Machine-learning estimates, not calculations

Within ML-estimated HSE06, Ga on Cd's site next to Ti on Cd's site in zinc-blende CdTe (remark: shallow levels aren't counted) is found to have a +2/+1 charge-state transition energy above the VBM of 0.57 eV.

Within ML-estimated HSE06, As occupying one N site with a vacancy on the N sublattice as its nearest neighbour in wurtzite AlN (remark: shallow levels aren't counted) is found to have a 0/-1 thermodynamic level (from VBM) of 4.46 eV.